Formula	Theory	Remark	Ideal work of separation [J/m2]
interface between Ni(111) and B-terminated TiB2(0001)	ML-r2SCAN+rVV10	this method failed a lab check	5.13
interface between Rh(001) and TaN-terminated ε-TaN-type TaN(11−21)	ML-r2SCAN+rVV10	this method failed a lab check	4.23
interface between Al(111) and Li2CO3(001)	ML-r2SCAN+rVV10	this method failed a lab check	0.28
interface between Pb(001) and Ti2N(110)	ML-r2SCAN+rVV10	this method failed a lab check	2.22
Re(0001) on Zr-ended ZrB2(0001) (aluminium diboride structure)	ML-r2SCAN+rVV10	this method failed a lab check	4.98
interface between Pt(111) and Mo2C(111)	ML-r2SCAN+rVV10	this method failed a lab check	4.08
Rh(111) on TiN(110) (rock salt structure)	ML-r2SCAN+rVV10	this method failed a lab check	4.02
interface between Sb(0001) and TiB(210)	ML-r2SCAN+rVV10	this method failed a lab check	1.53
TiN(001) on MgWO4(010) (wolframite structure)	ML-r2SCAN+rVV10	this method failed a lab check	0.81
interface between Hf(0001) and TaN-terminated Ta2N(11−21)	ML-r2SCAN+rVV10	this method failed a lab check	4.24
interface between K(110) and LaInO3(010)	ML-r2SCAN+rVV10	this method failed a lab check	1.63
interface between Zn(0001) and LiTaO3(10−10)	ML-r2SCAN+rVV10	this method failed a lab check	0.47
interface between Ni(001) and WSi2(001)	ML-r2SCAN+rVV10	this method failed a lab check	4.76
interface between Bi(0001) and PbF2(110)	ML-r2SCAN+rVV10	this method failed a lab check	0.23
interface between Cu(001) and BeO(11−20)	ML-r2SCAN+rVV10	this method failed a lab check	0.69
Nb(110) on C(111) (diamond structure)	ML-r2SCAN+rVV10	this method failed a lab check	2.93